Surrogate-model predictions

Calculations on a sodium–strontium defect pair (Na<sub>Hf</sub>–Sr<sub>Hf</sub>) in m-HfO<sub>2</sub> with ML-HSE06 hybrid DFT yield a binding energy (neutral defects, positive means attraction) of 1.51 eV.